Predictions of a model fitted to DFT for materials that may not exist

## Ca4Zn3 [R-3m]
ML-r2SCAN meta-GGA results
R(633 nm): 67.5 %

## Cl6Cu2Tc [R-3]
ML-r2SCAN+rVV10 shifted to the HSE06 gap results
ideal solar cell efficiency for a 0.5 μm thick absorber with direct absorption only: 24.2 %

## AlGa3Zn [P-1]
ML-r2SCAN meta-GGA results
formation energy with SOC: 0.11 eV atom⁻¹

## Br6Cs2TlU [I4/m]
ML-r2SCAN+rVV10 results
volume: 41.6 Å^3/atom

## Mn3O16Sr8Te [I4/mmm]
ML-r2SCAN+U results
elastic stiffness constant C44: 64.3 GPa

## H10O2S9 [P21/c]
ML-r2SCAN+rVV10 results
energy separation to the next conduction band: 0.00 eV

## As2O8SnZn [C2/m]
ML-r2SCAN + spin-orbit coupling results
Eg (r2SCAN+SOC): 2.26 eV

## K2O2Pb [Pbcn]
ML-r2SCAN meta-GGA results
estimated Eg^dir (with SOC): 2.74 eV

## hexagonal BeO (10-10) grown on cubic GaSb (111)B, fit 2
ML-r2SCAN+rVV10 results
d_min (film–substrate): 2.04 Å

## IrNbRhY [P3121]
ML-r2SCAN meta-GGA results
reflectance at the dip minimum: 49.7 %

## CaCd2S3 [Imm2], N incorporated on the S sublattice, at the chemical potential limit most favorable to the defect
ML-r2SCAN+rVV10 with HSE06 band edges results
remark: further charges may be stable
formation energy at the VBM for charge state +1: 2.95 eV

## RbPuV2O8 [C2/m]
ML-HSE06 hybrid DFT results
electronic polarizability αe: 23.3 Å³ per formula unit